Approximate values: calculated results with some random noise added.

Property: association energy for neutral defects (energy cost of separating the pair); system: Sc on Hf's site next to Y on Hf's site in monoclinic HfO2 (P21/c); approximate HSE06 hybrid DFT value: about 0.86 eV.
Result for Na on Ca's site next to a vacancy of F in CaF2 (Fm-3m), approximate HSE06 hybrid DFT level, association energy for neutral defects (energy cost of separating the pair): about 7.39 eV.
Within the approximate HSE06 hybrid DFT approximation, the association energy for neutral defects (energy cost of separating the pair) for In replacing Cd neighboring a Cd-site vacancy in zinc-blende CdTe (F-43m) takes the value about 1.26 eV.
This section concerns Al on Ga's site next to interstitial O in beta-Ga2O3 (C2/m), whose association energy for neutral defects (energy cost of separating the pair) in approximate HSE06 hybrid DFT is -0.19 eV.
Q: What is the approximate HSE06 hybrid DFT association energy for neutral defects (energy cost of separating the pair) for Ag replacing Cd neighboring Na replacing Cd in sphalerite-type CdTe? A: about 1.30 eV.
